# Machine-learning estimates for possibly hypothetical materials

Compound & Space group & System & Theory & Workfunction [eV] \\
\hline
Pt5CuSb & P4/mmm & (112) surface & ML-DFT (r2SCAN) & 5.23 \\